Surrogate-model predictions

Compound & Theory & Remark & Work of separation [J/m²] \\
\hline
P4/nmm PrOBr(001) on Fm-3m CaSe(100) & ML-r2SCAN+rVV10 & - & 0.53 \\
RbLuO$_{2}$(10$\bar{1}$4) (R$\bar{3}$m)/KCuO$_{2}$(110) (Cmcm) interface & ML-r2SCAN+rVV10 & - & 0.52 \\
P63/mmc Nb2AlC(0001) on Pm-3m MgPd(100) & ML-r2SCAN+rVV10 & - & 4.14 \\
ScAl$_{3}$(110) (Pm$\bar{3}$m)/YbPd(111) (Pm$\bar{3}$m) interface & ML-r2SCAN+rVV10 & - & 3.17 \\
Pm(0001) (P6$_{3}$/mmc)/IrO$_{2}$(110) (P4$_{2}$/mnm) interface & ML-r2SCAN+rVV10 & - & 5.01 \\
AgCd$_{2}$GaS$_{4}$(100) (Pmn2$_{1}$)/BAs(100) (F$\bar{4}$3m) interface & ML-r2SCAN+rVV10 & - & 1.23 \\
P-6m2 MoP(10-11) on Pnma IrSi(010) & ML-r2SCAN+rVV10 & - & 3.62 \\
NdCd(100) (Pm$\bar{3}$m)/TiRe(111) (Pm$\bar{3}$m) interface & ML-r2SCAN+rVV10 & - & 3.71 \\
TiSi(110) (FeB type) covered by Ca(001) & ML-r2SCAN+rVV10 & this method has passed no lab check, and failed one on pairs that react & 1.82 \\
Fm-3m Au(110) on Fm-3m K2Te(111) & ML-r2SCAN+rVV10 & this method failed a lab check: work of separation & 0.77 \\
Pnma ScAlO3(110) on P63/mmc MoSe2(0001) & ML-r2SCAN+rVV10 & - & 0.34 \\
YZn(100) (Pm$\bar{3}$m)/Ba$_{3}$GeO(010) (Pnma) interface & ML-r2SCAN+rVV10 & this method failed a lab check: work of separation & 1.04 \\
V$_{3}$Sb(110) (Pm$\bar{3}$n)/BaPbO$_{3}$(100) (Imma) interface & ML-r2SCAN+rVV10 & this method failed a lab check: work of separation & 5.28 \\
HfSi$_{2}$(021) (Cmcm)/PtSi(011) (Pnma) interface & ML-r2SCAN+rVV10 & - & 2.24 \\
P63/mmc Nb2GaC(0001) on R-3m KNdTe2(0001) & ML-r2SCAN+rVV10 & this method failed a lab check: work of separation & 0.51 \\
Zr$_{5}$Si$_{3}$(10$\bar{1}$0) (P6$_{3}$/mcm)/Ir(100) (Fm$\bar{3}$m) interface & ML-r2SCAN+rVV10 & - & 6.15 \\
tetragonal RbAlF4(001) with a tetragonal Cu2ZnGeS4(001) overlayer & ML-r2SCAN+rVV10 & - & 0.22 \\
V$_{3}$Ge(110) (Pm$\bar{3}$n)/TaGe$_{2}$(10$\bar{1}$0) (P6$_{2}$22) interface & ML-r2SCAN+rVV10 & - & 5.04 \\
Fe$_{2}$B(001) (I4/mcm)/Ba$_{3}$SiO$_{5}$(001) (I4/mcm) interface & ML-r2SCAN+rVV10 & this method failed a lab check: work of separation & 1.4 \\
Pd$_{20}$Te$_{7}$(01$\bar{1}$2) (R$\bar{3}$)/Ta$_{2}$Ni(101) (I4/mcm) interface & ML-r2SCAN+rVV10 & - & 4.12 \\
CoPt(001) (P4/mmm)/WC(10$\bar{1}$1) (P$\bar{6}$m2) interface & ML-r2SCAN+rVV10 & - & 4.7 \\
PrHg(111) (Pm$\bar{3}$m)/4H SiC(0001)B interface & ML-r2SCAN+rVV10 & this method failed a lab check: work of separation & 3.36 \\
LaGa$_{2}$(10$\bar{1}$1) (P6/mmm)/FeRh(110) (Pm$\bar{3}$m) interface & ML-r2SCAN+rVV10 & - & 2.67 \\
Pd$_{7}$Se$_{2}$(10$\bar{1}$) (P2$_{1}$/c)/Ca$_{2}$Ta$_{2}$O$_{7}$(100) (Fd$\bar{3}$m) interface & ML-r2SCAN+rVV10 & this method failed a lab check: work of separation & 1.05 \\